# Learned estimates of DFT results for real and hypothetical materials

Calculations on the (110) surface plane of BaPdGe3 (I4mm, No. 107) with ML-r2SCAN yield a ΔE_CO* (r2SCAN) of -0.91 eV.
Calculations on the (110) surface of CoY3 (P-4m2) with ML-RPBE yield a RPBE adsorption energy of H of -0.92 eV.
With an ML model of the study of adsorption in HSE06+D4 (starting from r2SCAN's structures), we obtain for the (110) surface of Pm3Pd5 (Cmcm) a ΔE_ads(CO) at the HSE06-D4 level of -1.57 eV.
Calculations on the (001) surface plane of Sr3YCo2O8 (Pm, No. 6) with ML-r2SCAN yield a ΔE_OOH* (r2SCAN) of 3.47 eV.
With an ML model of the study of adsorption in HSE06 (starting from r2SCAN's structures), we obtain for the (001) surface of FeAlTiO5 (Cm) a hybrid-DFT (HSE06) adsorption energy for *H of -0.56 eV.
Calculations on the (11-20) surface plane of ZnZrO3 (R3c, No. 161) with an ML model of the study of adsorption in HSE06 (starting from r2SCAN's structures) yield a hybrid-DFT (HSE06) adsorption energy for *F of 0.59 eV.
Calculations on the (001) surface plane of Fe5Co6Ag (Immm, No. 71) with ML-RPBE yield a RPBE adsorption energy of Cl of -1.19 eV.
With an ML model of the study of adsorption in HSE06+D4 (starting from r2SCAN's structures), we obtain for the (010) surface plane of Sc3S (Cmcm, No. 63) a ΔE_F* (HSE06+D4) of -3.47 eV.
Calculations on the (100) surface plane of Mg6Al29Zn4Ir9 (Pmm2, No. 25) with ML-RPBE yield a RPBE adsorption energy of C of 2.66 eV.
With ML-RPBE, we obtain for the (110) surface plane of MgTiMoO6 (P42nm, No. 102) an adsorption energy of CO calculated with the RPBE functional of -0.36 eV.
Calculations on the (110) surface plane of Be3Te4 (Pmn21, No. 31) with ML-r2SCAN yield a r²SCAN ΔE_ads(F) of -0.74 eV.
With ML-RPBE, we obtain for the (10-12) surface of Hf3Sn2P (P-3m1) an adsorption energy of CO calculated with the RPBE functional of -1.41 eV.
Calculations on the (141) surface of Sr2InGaO5 (Imma) with an ML model of the study of adsorption in HSE06+D4 (starting from r2SCAN's structures) yield a ΔE_H* (HSE06+D4) of -1.19 eV.
Calculations on the (100) surface of BaSi8As3 (C2/m) with an ML model of the study of adsorption in HSE06+D4 (starting from r2SCAN+rVV10's structures) yield a ΔE_ads(CO) at the HSE06-D4 level of -1.10 eV.
Calculations on the (110) surface of ZrTiN2 (P4/mmm) with ML-BEEF-vdW, on RPBE's structures yield a ΔE_ads of H* (DFT, BEEF-vdW) of -0.04 eV.
With ML-RPBE, we obtain for the (201) surface of Ti2MoGa (P4/mmm) a RPBE adsorption energy of N of -2.10 eV.
Calculations on the (10-1) surface plane of YMg3Ni (P21/m, No. 11) with an ML model of the study of adsorption in HSE06+D4 (starting from r2SCAN's structures) yield a ΔE_H* (HSE06+D4) of -0.70 eV.
With ML-RPBE, we obtain for the (114) surface plane of CaRhCu5 (I-4m2, No. 119) a RPBE adsorption energy of C of 2.31 eV.
Calculations on the (31-1) surface plane of Fe5O8 (C2/m, No. 12) with ML-r2SCAN yield a ΔE_CO* (r2SCAN) of -0.65 eV.
With an ML model of the study of adsorption in HSE06+D4 (starting from r2SCAN's structures), we obtain for the (013) surface of Cu2SnP (Pmmn) a ΔE_S* (HSE06+D4) of -0.67 eV.
With ML-RPBE, we obtain for the (112) surface of TiFeGa5 (P4/mmm) a RPBE adsorption energy of H of -0.21 eV.
With an ML model of the study of adsorption in HSE06+D4 (starting from r2SCAN's structures), we obtain for the (010) surface of Ag2ZnSiO4 (Pc) a ΔE_ads(CO) at the HSE06-D4 level of -0.69 eV.
Calculations on the (110) surface plane of ZnAl2SnN4 (Pmn21, No. 31) with an ML model of the study of adsorption in HSE06+D4 (starting from r2SCAN+rVV10's structures) yield a ΔE_S* (HSE06+D4) of -0.51 eV.
Calculations on the (310) surface plane of Y2PdGa2 (P4/mbm, No. 127) with ML-RPBE yield an adsorption energy of OH calculated with the RPBE functional of -1.89 eV.
Calculations on the (10-12) surface plane of RuB (P63/mmc, No. 194) with ML-RPBE yield an adsorption energy of CO calculated with the RPBE functional of -1.63 eV.
Calculations on the (311) surface plane of Hf4Ge3 (C2/m, No. 12) with an ML model of the study of adsorption in HSE06 (starting from r2SCAN's structures) yield a hybrid-DFT (HSE06) adsorption energy for *H of -1.28 eV.
With ML-RPBE, we obtain for the (001) surface plane of MoNbN (P4/nmm, No. 129) an adsorption energy of CO calculated with the RPBE functional of -0.69 eV.
Calculations on the (211) surface plane of Zr4Cd2N (Fd-3m, No. 227) with ML-RPBE yield an adsorption energy of OH calculated with the RPBE functional of -2.22 eV.
With ML-RPBE, we obtain for the (100) surface plane of MoIrAl3 (P213, No. 198) an adsorption energy of OH calculated with the RPBE functional of -1.03 eV.
Calculations on the (101) surface plane of HoIrGe (Pnma, No. 62) with an ML model of the study of adsorption in HSE06+D4 (starting from r2SCAN's structures) yield a ΔE_H* (HSE06+D4) of -1.04 eV.
Calculations on the (131) surface plane of LaCoGe2 (Cmcm, No. 63) with ML-r2SCAN yield a r²SCAN ΔE_ads(O) of -1.15 eV.
Calculations on the (110) surface plane of LuMgV10Ni11Au (Cm, No. 8) with ML-RPBE yield a RPBE adsorption energy of O of -1.99 eV.